compound, symmetry, theory, specific surface energy [J m⁻²]
cubic Fe4HfZr(110) slab, F-43m, ML-DFT-r2SCAN, 2.6